Surrogate-model predictions for possibly hypothetical materials (not first-principles results).

We ran ML-r²SCAN on O4S2Si in R-3 and found that its average linear thermal expansion coefficient at 300 K is 11.0 ×10⁻⁶ K⁻¹.
We ran ML-r2SCAN+rVV10, quasi-harmonic to first order on Mg2O3Zn in Cc and found that its αV/3 at 300 K (r2SCAN) is 4.5 ×10⁻⁶ K⁻¹.
We ran ML-r2SCAN, quasi-harmonic to first order on As2Ge2NbTa in P4mm and found that its αV/3 at 300 K (r2SCAN) is 8.5 ×10⁻⁶ K⁻¹.
We ran ML-r2SCAN, quasi-harmonic to first order on BaY2ZnO5 in I4/mcm and found that its αV/3 at 300 K (r2SCAN) is 12.3 ×10⁻⁶ K⁻¹.
We ran ML-r2SCAN, quasi-harmonic to first order on LiO3Pa in C2/c and found that its αV/3 at 300 K (r2SCAN) is 11.5 ×10⁻⁶ K⁻¹.
We ran ML-r²SCAN on AuBe2SiSe4 in P21 and found that its average linear thermal expansion coefficient at 300 K is 10.3 ×10⁻⁶ K⁻¹.
We ran ML-r2SCAN, quasi-harmonic to first order on strontium orthosilicate (Sr2SiO4) in P21/c and found that its αV/3 at 300 K (r2SCAN) is 11.2 ×10⁻⁶ K⁻¹.
When Cd2GaLi2Rb2S8V in Pmn21 is calculated with ML-r²SCAN, the average linear thermal expansion coefficient at 300 K is 21.4 ×10⁻⁶ K⁻¹.
When GaSb2Ti5 in I4/mcm is calculated with ML-r2SCAN, quasi-harmonic to first order, the αV/3 at 300 K (r2SCAN) is 9.7 ×10⁻⁶ K⁻¹.
We ran ML-r2SCAN, quasi-harmonic to first order on Ag3Cl in Pm-3m and found that its αV/3 at 300 K (r2SCAN) is 27.6 ×10⁻⁶ K⁻¹.
When As2O9SrTa2 in R-3m is calculated with ML-r2SCAN, quasi-harmonic to first order, the αV/3 at 300 K (r2SCAN) is 6.2 ×10⁻⁶ K⁻¹.
We ran ML-r2SCAN, quasi-harmonic to first order on SrGaBO4 in R-3 and found that its αV/3 at 300 K (r2SCAN) is 4.7 ×10⁻⁶ K⁻¹.
We ran ML-r2SCAN+rVV10, quasi-harmonic to first order on Sr2Bi2O2Te3 in C2/m and found that its αV/3 at 300 K (r2SCAN) is 15.2 ×10⁻⁶ K⁻¹.
We ran ML-r²SCAN on Ir3Ta in Pm-3m and found that its average linear thermal expansion coefficient at 300 K is 6.0 ×10⁻⁶ K⁻¹.
When CuNaNb2S5 in P212121 is calculated with ML-r2SCAN+rVV10, quasi-harmonic to first order, the αV/3 at 300 K (r2SCAN) is 16.0 ×10⁻⁶ K⁻¹.
We ran ML-r2SCAN, quasi-harmonic to first order on NiPd2Te2 in P321 and found that its αV/3 at 300 K (r2SCAN) is 14.6 ×10⁻⁶ K⁻¹.
When RhTi6N4 in Cmcm is calculated with ML-r2SCAN, quasi-harmonic to first order, the αV/3 at 300 K (r2SCAN) is 7.1 ×10⁻⁶ K⁻¹.
We ran ML-r2SCAN, quasi-harmonic to first order on ScTe in P63/mmc and found that its αV/3 at 300 K (r2SCAN) is 13.4 ×10⁻⁶ K⁻¹.
We ran ML-r²SCAN on Ba9Ge10Ru3Zn2 in Cmcm and found that its average linear thermal expansion coefficient at 300 K is 14.8 ×10⁻⁶ K⁻¹.
When C5Ga4Zr2 in R-3m is calculated with ML-r2SCAN, quasi-harmonic to first order, the αV/3 at 300 K (r2SCAN) is 7.0 ×10⁻⁶ K⁻¹.
We ran ML-r²SCAN on O2Bi in I4/mmm and found that its average linear thermal expansion coefficient at 300 K is 11.2 ×10⁻⁶ K⁻¹.
When PbSb2Te4 in R-3m is calculated with ML-r2SCAN+rVV10, quasi-harmonic to first order, the αV/3 at 300 K (r2SCAN) is 17.2 ×10⁻⁶ K⁻¹.
We ran ML-r2SCAN, quasi-harmonic to first order on BaCaO5Tb2 in Pnma and found that its αV/3 at 300 K (r2SCAN) is 10.9 ×10⁻⁶ K⁻¹.
When NbO6Ti2 in P42/mnm is calculated with ML-r2SCAN, quasi-harmonic to first order, the αV/3 at 300 K (r2SCAN) is 6.7 ×10⁻⁶ K⁻¹.